Every entry in this file is a machine-learned estimate of what the listed functional would return, not a calculated or measured result. Some random noise has been added.

For Si2N2O(110) (sinoite type) covered first with an amount of fluorine equivalent to 0.40 ML and then with Co(0001) (remark: not checked against measurements), ML-estimated r²SCAN gives the work of separation as about 1.0 J/m2.
As for the Pb(111)/Sr-terminated SrVO3(001) (cubic perovskite type) stack with 4.1 atoms of fluorine per square nanometre between the layers (remark: this method has passed no lab check, and failed one on pairs that react), the interfacial work of separation (both surfaces relaxed, impurity retained by the one that binds it more strongly) with ML-estimated r2SCAN+rVV10 comes out at 0.7 J/m2.
The ML-estimated r²SCAN result for the relaxed work of separation (impurity left on the energetically preferred surface) of the RuAl(110)/WC-terminated W2C(110) (ζ-Fe2N type) interface after the addition of carbon at a coverage of 3/4 ML (remark: not checked against measurements) is 3.2 J/m2.
For NiSi(111) (MnP type) coated with Bi(0001), with 8.8 atoms of magnesium per square nanometre at the boundary (remark: not checked against measurements), the relaxed interfacial work of separation at the ML-estimated r²SCAN level of theory is 0.93 J/m2.
ML-estimated r2SCAN+rVV10 puts the work of separation after relaxation for the Cr(110)/N-terminated TaN(11-21) (ε-TaN structure) interface after the addition of boron at a coverage of 0.17 ML (remark: this method has passed no lab check, and failed one on pairs that react) at 3.6 J/m2.
Note that the ML-estimated r2SCAN+rVV10 relaxed work of separation for a layer of Pb(001) on a substrate of TiO2-terminated SrTiO3(001) (cubic perovskite type) with 5.8e14 nitrogen atoms per square centimetre sandwiched between them (remark: this method failed a lab check: a work of adhesion's change between two substrates) is 0.6 J/m2.
Q: What is the ML-estimated r2SCAN+rVV10 work of separation for Ti-terminated TiB2(0001) (aluminium diboride type) coated with Zr(0001), with silicon at a dose of 1.2e15 cm^-2 at the boundary (remark: this method has passed no lab check, and failed one on pairs that react)? A: 4.94 J/m2.
Entry for Sn(100) on MoB2(10-14) (rhombohedral MoB2 type) with an amount of aluminum equivalent to 0.40 ML where the two meet (remark: this method has passed no lab check, and failed one on pairs that react): ML-estimated r2SCAN+rVV10 relaxed work of separation (cost per unit area of detaching the film, with the impurity on the more favourable face) = 1.4 J/m2.
Q: What is the ML-estimated r2SCAN+rVV10 work of separation (relaxed, with the impurity staying on whichever surface gives the lower energy) for Cu(111) in contact with Ti2N(111) (anti-rutile type) across an interface containing boron at a coverage of 0.55 ML (remark: this method has passed no lab check, and failed one on pairs that react)? A: about 3.9 J/m2.
[ML-estimated r²SCAN] The work of adhesion (energy per area to part the interface into relaxed surfaces, leaving the impurity where the energy is lower) for CaF2(111) (fluorite type) coated with Cr(110), with a sheet density of 8.9e14 boron atoms per cm² at the boundary (remark: not checked against measurements) is 0.28 J/m2.
For CuAu(101) in contact with V2C(110) (ζ-Fe2N type) across an interface containing 8.9 nitrogen atoms per square nanometre (remark: not checked against measurements), the relaxed work of separation expected from ML-estimated r²SCAN is about 1.2 J/m2.
At the ML-estimated r2SCAN+rVV10 level, the relaxed adhesion energy (work per area to split the interface, minimized over which surface keeps the impurity) for Sn(100) deposited over 1.4e15 atoms/cm² of carbon on LiTaO3(11-20) (lithium niobate type) (remark: this method failed a lab check: a work of adhesion's change between two substrates) is 0.59 J/m2.
For a film of W(110) on V-terminated V3Si(001) (A15 type) with 10.3 sulfur atoms per square nanometre at the interface (remark: not checked against measurements), ML-estimated r²SCAN gives the relaxed separation work as 2.2 J/m2.
Evaluating the interfacial work of separation (both surfaces relaxed, impurity retained by the one that binds it more strongly) for Bi(0001) in contact with YB6(111) (calcium hexaboride type) across an interface containing a sheet density of 1.3e15 boron atoms per cm² (remark: not checked against measurements) with ML-estimated r²SCAN gives about 0.2 J/m2.
